# Predictions of a model fitted to DFT for real and hypothetical materials

Calculations on Ba3Ra2Sr5Hf10Mg5O35 (#1) with ML-r²SCAN yield a total (electronic + ionic) dielectric constant of 31.7.